Rough figures, taken from calculations and perturbed at random.

Q: What is the approximate PBE0 (0/-) thermodynamic transition level above the valence band edge for the Ga–vacancy complex (Ga(Al)–Va(Al)) in alpha-Al₂O₃ (#167) (remark: Ga_Al–v_Al can rearrange into a lower defect)? A: 1.55 eV.
At the approximate r²SCAN level, the vacancy–solute binding energy (positive values indicate attraction) for diffusion of the Zn(Cu)-Va(Cu) complex in Cu is 0.14 eV.
Approximate r²SCAN predicts the shift of the VBO and CBO (In₀.₅Al₀.₅As − InP) for substitutional Ga on the Al or In site at the In₀.₅Al₀.₅As/InP(001) heterointerface (1.43×10¹⁴/cm²) to be 0.0 eV.
The approximate r2SCAN (VASP, relaxed) value of the ΔSBH for electrons for a-Ti₀.₆₂(Si,Ge)0.38/Si₀.₅Ge₀.₅ contact sample 1 with interstitial Se in the film (site 1, neighbors: 1 Ti, 4 Ge, 1 Si) is about -0.1 eV.
The approximate HSE data give the energy with respect to the main interfacial site when replacing Ge in the germanium interior for substitutional Tl on the Ge site at the GaAs/Ge(110) interface (1.46×10¹⁴/cm²) as 0.1 eV.
Estimated upper bound on the 3D migration barrier for F hopping between interstitial positions in LaAlO₃ (#167, rhombohedral, 1+ charge state) (remark: r2SCAN's barrier changed by +0.34 eV from the smaller supercell to the larger, so it may not be converged in the cell's size; At the highest saddle the closed shell isn't the lowest electronic state) (approximate r²SCAN): 1.88 eV.
Using approximate dielectric-dependent hybrid + spin-orbit coupling, we find that the barrier height for holes going from La₀.₅Bi₀.₅ScO₃ to BaTi₀.₇₅Ge₀.₂₅O₃ for La₀.₅Bi₀.₅ScO₃/BaTi₀.₇₅Ge₀.₂₅O₃ (substrate: La₀.₅Bi₀.₅ScO₃(001)) is about 0.7 eV.
Going by approximate HSE, the interface segregation energy E_seg with respect to bulk Ge for Sn in place of Ge or Si at the interface of Si0.5Ge0.5 on Ge(001) (1.55×10¹⁴ per cm²) (remark: the alloy is an ordered stand-in) should be about 0.03 eV.
Approximate r²SCAN highest saddle-point energy for solute jumps for diffusion of the Al(Ge)-Va(Ge) complex in GeO₂ (#136, rutile, 5- charge state) (remark: The guest and the vacancy have formal charges of one sign, so they may repel, and be kept together only by the definition): about 2.69 eV.
For diffusion of the O(C)-Va(C) complex in SiC (#216, 3C, 2+ charge state), the highest saddle-point energy for solute jumps at the approximate r²SCAN level of theory is 2.2 eV.
For La hopping between interstitial positions in ordered Hf₀.₅Zr₀.₅O₂ (#7, ordered ferroelectric, 3+ charge state) (remark: r2SCAN's barrier changed by -0.43 eV from the smaller supercell to the larger, so it may not be converged in the cell's size; In r2SCAN a form with the displaced host atom further from the guest, or the host further rearranged, lies up to 0.4 eV below the lowest compact form; The r2SCAN search in 96 sites also met a path whose top is at only about 2.9 eV; The lowest form's or the saddle's largest moves, in the smaller cell and then in HSE06, add up to over 0.8 Å, so HSE06's value is less sure), the [0 0 1] migration barrier at the approximate r²SCAN level of theory is 2.6 eV.
Approximate r2SCAN+rVV10 with HSE06 band edges puts the barrier height for electrons going from Sb₂Te₂Se to arsenene for arsenene on Sb2Te2Se at 0.42 eV.
With exchange and correlation described by approximate r²SCAN, the segregation energy from bulk In₀.₅Ga₀.₅As for Sn in place of Ga or In at the interface of In0.5Ga0.5As on InP(001) (1.43×10¹⁴ per cm²) is about 0.0 eV.
The approximate HSE data give the metastable (-/2-) thermodynamic transition level above the valence band edge for the Sn–Cu complex (Sn(Hf)–Cuᵢ) in monoclinic HfO₂ (#14) as 4.73 eV.
